Surrogate-model predictions

When a film of cubic TaC(100) on tetragonal Mn<sub>2</sub>Au(001) is calculated with ML-estimated r2SCAN+rVV10, the separation work is 3.9 J/m2.

We ran ML-estimated r2SCAN+rVV10 on a film of tetragonal TiH<sub>2</sub>(101) on cubic GaP(100) (remark: this method failed a lab check: work of separation) and found that its separation work is 1.7 J/m2.